Surrogate-model predictions

According to estimated hybrid DFT (HSE06), Li_i-Vac_O in baddeleyite-type hafnium dioxide has a binding energy (positive if they attract) (Fermi level at mid-gap) of -0.17 eV.